Crystal & Symmetry & Case & Functional & Remark & Transition level above valence band (0/-1) [eV] \\
\hline
C$_{18}$H$_6$F$_6$P$_2$O$_4$ & P2$_1$/c & missing O atom ($\mathrm{v_{O}}$) & ML-DD-RSH-CAM & further charges may be stable & 4.4 \\
Ra$_2$MnPuO$_6$ & Fmmm & Tb replacing Ra ($\mathrm{Tb_{Ra}}$) & ML-HSE06 & further charges may be stable; 4f levels left out & 2.5 \\
AgGaP$_2$Se$_6$ & P-31c & Sb replacing Se ($\mathrm{Sb_{Se}}$) & ML-HSE06 & further charges may be stable & 1.0 \\
CuAlO2 & P63/mmc & interstitial H & ML-r²SCAN with HSE06 band edges & further charges may be stable & 2.5 \\
Y$_2$MoO$_6$ & I4$_1$/acd & interstitial Mo ($\mathrm{Mo_{i}}$) & ML-r²SCAN with HSE06 band edges & further charges may be stable & 3.3 \\
AgInSe$_2$ & Pna2$_1$ & Se-on-In antisite defect ($\mathrm{Se_{In}}$) & ML-r²SCAN with HSE06 band edges & further charges may be stable & 0.7 \\
Na$_3$Y$_2$AcS$_6$ & C2/m & S-on-Na antisite defect ($\mathrm{S_{Na}}$) & ML-HSE06 & further charges may be stable & 1.4 \\
Sc3InSe6 & P1 & Sc vacancy & ML-HSE06 & further charges may be stable & 0.3 \\
Sr$_3$PN$_3$ & P4/mmm & interstitial N ($\mathrm{N_{i}}$) & ML-HSE06 & further charges may be stable & 0.7 \\
Ca$_3$Al$_2$Si$_3$O$_{12}$ & Ia-3d & B replacing Si ($\mathrm{B_{Si}}$) & ML-HSE06 & further charges may be stable & 1.6 \\
Cd$_3$InAlO$_6$ & R3m & Au replacing Cd ($\mathrm{Au_{Cd}}$) & ML-r²SCAN with HSE06 band edges & further charges may be stable & 1.6 \\
ScCuPdSe$_3$ & P2$_1$2$_1$2$_1$ & Si replacing Sc ($\mathrm{Si_{Sc}}$) & ML-r²SCAN with HSE06 band edges & further charges may be stable & 1.0 \\